Estimated by a model fitted to DFT

- diamond-cubic Ge (Fd-3m), Bi on Ge's site next to N on Ge's site: ML-predicted DFT-HSE06 pair binding energy for Bi_Ge[+1] + N_Ge[−1] → (Bi_Ge–N_Ge)[0] (energy cost of separating the pair) 1.32 eV
- wurtzite GaN, Cr–In defect pair (Cr_i–In_Ga): ML-predicted DFT-HSE06 pair binding energy for neutral pair from neutral constituents (energy cost of separating the pair) 0.13 eV
- baddeleyite-type HfO2, K–C defect pair (K_Hf–C_O): surrogate DFT-HSE06 pair binding energy for C_O[−2] + K_Hf[−3] → (C_O–K_Hf)[−5] (energy cost of separating the pair) -2.08 eV
- theta-Al2O3, H–P defect pair (H_i–P_O): estimated DFT-HSE06 pair binding energy for E_F at midgap (energy cost of separating the pair) 2.04 eV
- 4H-SiC, Cr–P defect pair (Cr_i–P_Si): surrogate DFT-HSE06 pair binding energy for P_Si[+1] + Cr_i[0] → (P_Si–Cr_i)[+1] (energy cost of separating the pair) 0.42 eV
- CuAu-I ordered In0.5Ga0.5As (P-4m2), In–Lu defect pair (In_i–Lu_In), an ordered alloy: estimated DFT-HSE06 pair binding energy for Lu_In[0] + In_i[+1] → (Lu_In–In_i)[+1] (energy cost of separating the pair) 0.27 eV
- C (Fd-3m), Ge on C's site next to Mn on C's site: estimated DFT-HSE06 pair binding energy for E_F at the VBM (energy cost of separating the pair) -0.28 eV
- InGaZnO4 (P2/m), La on Zn's site next to interstitial O, an ordered alloy: ML-DFT-HSE06 pair binding energy for La_Zn[+1] + O_i[+1] → (La_Zn–O_i)[+2] (energy cost of separating the pair) -0.34 eV